Estimates, from a fitted model

Columns: ML-estimated Debye temperature [kelvin]; ML-estimated formation enthalpy [eV atom⁻¹]
Fe0.88Cr0.12Sb2 (iron chromium antimonide), 308 -0.08
Ge0.02Au0.98 (space group Fm-3m), 155 0.02
BaPt2P2 (barium platinum phosphide), 249 -0.9
PtZnSb (space group P21/c), 228 -0.47
Ce3Mn7, 237 -0.15
InGe2Ni, 288 -0.18
Cr-Zr-Mo compound CrZrMo, 363 -0.03
Ca-Ni-Sn compound Ca4Ni2Sn3, 275 -0.58
Al-Zr compound Al5Zr2, 548 -0.56
Au-Cu-Zr compound AuCu4Zr, 308 -0.26
BaGa3AgSb4, 216 -0.43
NbCuGe, 393 -0.34
Cr2Mo2Br, 312 -0.16
Rh-Cu compound Rh2Cu, 408 0.04
Ba-Mg-Zn-Bi compound BaMg0.7Zn0.3Bi, 184 -0.77
SrZn0.1Sb2Te0.9, 185 -0.9